# Machine-learning estimates for materials that may not exist

ML-r2SCAN+rVV10 predicts that La4Br5F [C2/m, #12] has a plasma frequency ωp of 1.76 eV.
ML-r2SCAN predicts that RhLi5In6 [Cmmm, #65] has a plasma frequency ωp of 5.30 eV.
ML-r2SCAN gives Mo4Si [R-3c] a plasma frequency ωp of 4.93 eV.
ML-r2SCAN gives BaGaBiF [P4/nmm, #129] a plasma frequency ωp of 4.08 eV.
ML-r2SCAN gives ScCuP2 [P4/nmm, #129] a plasma frequency ωp of 5.15 eV.
ML-r2SCAN+rVV10 predicts that La3Cd8SiI5Cl6 [P3m1, #156] has a plasma frequency ωp of 1.67 eV.
ML-r2SCAN gives YPd6Zn6 [Immm, #71] a plasma frequency ωp of 4.57 eV.
ML-r2SCAN predicts that Sr6AuZn [I4/mmm] has a plasma frequency ωp of 3.11 eV.
ML-r2SCAN predicts that Nb3Mo2O12 [Pbcn, #60] has a plasma frequency ωp of 1.50 eV.
ML-r2SCAN+rVV10 gives SrGaSb [Pnma, #62] a plasma frequency ωp of 0.91 eV.
ML-r2SCAN predicts that Mo3C2P [P-6m2, #187] has a plasma frequency ωp of 4.65 eV.
ML-r2SCAN+rVV10 gives Ba3SiRu4 [R32, #155] a plasma frequency ωp of 2.14 eV.
ML-r2SCAN gives Mg4RhPd6As6 [Im-3m] a plasma frequency ωp of 3.32 eV.
ML-r2SCAN predicts that InNbMn4 [F-43m, #216] has a plasma frequency ωp of 1.98 eV.
ML-r2SCAN predicts that Mn3V4Co16Pt9 [R-3m] has a plasma frequency ωp of 2.79 eV.
ML-r2SCAN predicts that YZnAgPd [P4mm, #99] has a plasma frequency ωp of 5.39 eV.